Machine-learning estimates, not calculations

When CuCl(111)A covered by Ag(111) is calculated with ML-predicted r2SCAN+rVV10 (remark: this method failed a lab check: work of separation), the work of separation is 0.51 J/m².
We ran ML-predicted r2SCAN+rVV10 on Ir(100) covered by HfC(100) and found that its work of separation is 4.1 J/m².
We ran ML-predicted r2SCAN+rVV10 on HoMg(100) covered by ZrB₂(0001) and found that its work of separation is 4.14 J/m².
When LuS(100) covered by LaS(100) is calculated with ML-predicted r2SCAN+rVV10, the work of separation is 0.77 J/m².
When tetragonal YSi₂(001) covered by ThRh₃(110) is calculated with ML-predicted r2SCAN+rVV10, the work of separation is 4.81 J/m².
When CuPN₂(110) covered by In(110) is calculated with ML-predicted r2SCAN+rVV10 (remark: this method failed a lab check: work of separation), the work of separation is 1.28 J/m².
When Pm-3m HfIr3(100) on I-4m2 KGa3(112) is calculated with ML-predicted r2SCAN+rVV10 (remark: this method failed a lab check: work of separation), the work of separation is 3.7 J/m².
We ran ML-predicted r2SCAN+rVV10 on KH(110) covered by Ti₂AlN(0001) (remark: this method failed a lab check: work of separation) and found that its work of separation is 1.34 J/m².
We ran ML-predicted r2SCAN+rVV10 on Rb₂O(111) covered by YPt₃(110) (remark: this method failed a lab check: work of separation) and found that its work of separation is 1.15 J/m².
We ran ML-predicted r2SCAN+rVV10 on R-3 CaSnF6(11-20) on C2/m Ga4GeO8(20-1) and found that its work of separation is 1.29 J/m².
When Bi₂Ru₂O₇(111) covered by DyH₂(111) is calculated with ML-predicted r2SCAN+rVV10, the work of separation is 3.38 J/m².
We ran ML-predicted r2SCAN+rVV10 on YB₄(001) covered by NdZn(100) and found that its work of separation is 3.96 J/m².
When Cmc21 Cs2S3(010) on Fm-3m LiCl(100) is calculated with ML-predicted r2SCAN+rVV10, the work of separation is 0.23 J/m².
We ran ML-predicted r2SCAN+rVV10 on P₂O₅(100) covered by AlGaAs₂(112) [zincblende (110)] and found that its work of separation is 0.24 J/m².
We ran ML-predicted r2SCAN+rVV10 on TbMg(100) covered by MoB₂(101̄4) and found that its work of separation is 3.28 J/m².
We ran ML-predicted r2SCAN+rVV10 on Pm-3m ScPt3(110) on P63/mmc Zn(0001) and found that its work of separation is 3.5 J/m².